Estimated by a model fitted to DFT

{"formula": "diamond cubic Si", "case": "nearest-neighbor pair of a K atom at an interstitial site and an extra, interstitial Co atom", "xc": "ML-predicted HSE06", "binding energy (positive if they attract) (Co_i(0) + K_i(+1) → Co_i–K_i(+1)) [eV]": 0.12}
{"formula": "β-Ga2O3", "case": "Mo_Ga substitution next to phosphorus on the gallium site", "xc": "surrogate HSE06", "binding energy (positive if they attract) (Mo_Ga(0) + P_Ga(0) → Mo_Ga–P_Ga(0)) [eV]": 0.24}